Estimates for ideal, clean interfaces

Formula & Theory & Remark & Work of separation [J m-2] \\
\hline
tetragonal FePd (001)/orthorhombic Bi$_{2}$SiO$_{5}$ (110) junction & ML-predicted r2SCAN+rVV10 & this method failed a lab check: work of separation & 2.26 \\